Read every value below as a machine-learned estimate of what the stated method would give, not as a calculation or measurement. Some random noise has been added.

The binding energy (positive if they attract) (between neutral defects) for the C_Ge–Zr_i complex in Ge, according to estimated HSE06, is about 1.0 eV.
For the binding energy of the complex (positive means attraction) for neutral pair from neutral constituents of the Sb$_\text{F}$-Y$_\text{Ca}$ associate in cubic CaF$_2$, estimated HSE06 yields 4.01 eV.
Based on estimated r²SCAN+rVV10, the work of separation (relaxed, with the impurity staying on whichever surface gives the lower energy) for a layer of thallium(0001) on a substrate of Ti-terminated Ti₂AlN(0001) with 12.1 atoms of magnesium per square nanometre sandwiched between them (remark: this method has passed no lab check, and failed one on pairs that react) is estimated at 1.4 J m⁻².
Using estimated r2SCAN, we find that the separation energy per unit area (after relaxation, impurity kept on the side that minimizes the energy) for a layer of gold(111) on a substrate of TiO2-terminated strontium titanate (001) with 0.92 ML of aluminum sandwiched between them (remark: not checked against measurements) is 0.7 J m⁻².
In estimated r2SCAN, the segregation energy (minimum dopant energy over interface sites minus its energy within the semiconductor) associated with thulium on SiGe(100) with one lithium atom in an interstitial position at the interface (remark: an idealized interface) is about -0.8 eV.
Property: full dissociation energy (cost of separating the cluster into a vacancy and individual dopants, all neutral); system: a dopant-vacancy complex of composition B2In2V in α-germanium; estimated HSE06 value: 1.72 eV.
In the case of carbon on the Si sublattice at the scandium/silicon(100) interface (remark: an idealized interface), the interface segregation energy from estimated r2SCAN is -0.61 eV.
The estimated HSE06 prediction for the neutral complex binding energy of chlorine substituting for S as a nearest neighbour of substitutional hydrogen on the S site in single-layer tungsten disulfide is about 1.87 eV.
Question: For an extra scandium atom on the monolayer as a nearest neighbour of a single cobalt atom replacing Mo in single-layer molybdenum disulfide, what is the pair stabilization energy (energy saved by combining two neutral defects into a neutral complex) in estimated HSE06? Answer: about 3.3 eV.
